Neural-network predictions for possibly hypothetical materials (not calculations):

1. B1 Li1 Rb2 S3 (space group C2): ML-r²SCAN and r²SCAN+rVV10 ε_inf 3.25
2. Cl2 Mo6 Pb1 S6 (space group R-3): ML-r²SCAN hole mass 2.37 m₀
3. Cr1 O4 Sr1 Y1 (space group I4mm): ML-r²SCAN+U hole mass 4.0 m₀
4. amorphous Ge54Sb21Se25: ML-r²SCAN (remark: a learned potential made the glass) ε(0) 26.3
5. crystalline Ba₃Hf on top of ZrO₂: ML-r²SCAN (remark: a learned potential made the glass) unrelaxed work of separation 3.34 J/m2
6. YGa2Zn3 (space group Cmc21): ML-r²SCAN electrical resistivity at 300 K 27.9 uOhm cm
7. orthorhombic BaI₂(100) on a hexagonal Cr₂AlC(0001) substrate: ML-r²SCAN+rVV10 (remark: this method failed a lab check) work of separation (WoS) 1.33 J/m2
8. Mn2 W1 (space group Pnma): ML-r²SCAN predicted VBM–CBM gap 0.00 eV
9. F impurity in Ta at T = 900 K: ML-r²SCAN GB segregation free energy -1.36 eV
10. amorphous Fe₇₈Nb₁₈Zr₄ alloy (at.%): ML-r²SCAN (remark: a learned potential made the glass) mass density (ρ) 7.91 g/cm³
11. trigonal Ge₂Sb₂Te₅(0001) on an orthorhombic BaMgF₄(010) substrate: ML-r²SCAN+rVV10 (remark: this method failed a lab check) work of separation (WoS) 0.23 J/m2
12. orthorhombic ZnSiN₂(100) on a hexagonal Ti₅Si₃(0001) substrate: ML-r²SCAN+rVV10 (remark: this method failed a lab check) work of separation (WoS) 3.34 J/m2
13. IrTi4SbO12 (space group Immm), (010) surface: ML-r²SCAN surface energy σ 0.87 J/m2
14. Ca6 Cu5 In5 Zn4 (space group C2/m): ML-r²SCAN predicted VBM–CBM gap 0.00 eV
15. Ti3Sn7O20 (space group Cmmm), interstitial H: ML-r²SCAN with HSE06 band edges (remark: further charges may be stable) (+1/0) charge transition level above the VBM 3.14 eV
16. crystalline Zr3TaC4 on amorphous ZrO2 with 4.5 O/nm² between them: ML-r²SCAN (remark: a learned potential made the glass; this method failed a lab check) effective work function 3.53 eV